We used a machine-learned model to estimate what the named method would give for every value below; these are not calculations or measurements. Some random noise has been added.

If you need the interface segregation energy (lowest-energy interface site minus semiconductor bulk site) for one Mn atom in an interstitial position at the interface of Ge(111) with an overlayer of Zr5Ge3 (remark: an idealized interface), estimated r2SCAN gives about -2.98 eV.
The estimated HSE06 number for the binding energy (cost of moving the two defects far apart, all species neutral) of the Si-on-Hf substitution next to an extra Ni atom between lattice sites in polar orthorhombic HfO2 is 2.5 eV.
We consider the Al_Si substitutional defect at the interface of Si(111) with an overlayer of Yb (remark: an idealized interface), for which the estimated r2SCAN dopant segregation energy is -1.0 eV.
Estimated binding energy (neutral pair relative to its separate neutral parts, positive if bound) for an extra Al atom between lattice sites and one Mn atom in place of a host In atom on neighbouring sites in InP (estimated HSE06): about 1.21 eV.
The estimated HSE06 prediction for the binding energy of a pair of adjacent defects in cubic BN comprising one P atom in place of a host B atom and O at an interstitial site (remark: all defects neutral) is 3.4 eV.
Estimated r2SCAN predicts the minimum segregation energy (interface minus semiconductor interior, at the most favourable site) for Zn at an interstitial site at the TaSi2/Ge(111) interface (remark: an idealized interface) to be about -2.1 eV.
Here the work of separation (relaxed, with the impurity staying on whichever surface gives the lower energy) for a film of TiN(001) on baddeleyite-type ZrO2(-111) with Cl at an areal density of 6.8 nm^-2 at the interface (remark: this method failed a lab check: a work of adhesion's change between two substrates) is given by estimated r2SCAN+rVV10 as 0.5 J/m2.
Note on a film of Ta(110) on tetragonal zirconia-type HfO2(001) with an amount of P equivalent to 0.40 ML at the interface (remark: this method failed a lab check: a work of adhesion's change between two substrates): relaxed separation energy per unit area with estimated r2SCAN+rVV10 is 1.09 J/m².
Within the estimated HSE06 approximation, the complex binding energy (sum of the two neutral formation energies minus that of the neutral pair) for Sb occupying one Ge site paired with F occupying one O site at nearest-neighbour distance in quartz-type GeO2 takes the value 1.5 eV.
The interface segregation energy (referenced to the dopant inside the semiconductor, negative if the best interface site attracts it) for Ge at a site normally held by Si at the interface that Si(001) forms with Rh3Se8 (remark: an idealized interface), according to estimated r2SCAN, is 0.0 eV.
Note that the estimated HSE06 binding energy (cost of moving the two defects far apart, all species neutral) for a defect pair in SiC (F-43m) with one Sb atom in place of a host C atom next to Sc at an interstitial site is 0.17 eV.
